Slide 4: Y2Se3 (yttrium selenide) at a glance
ML-estimated electronic permittivity: 5.4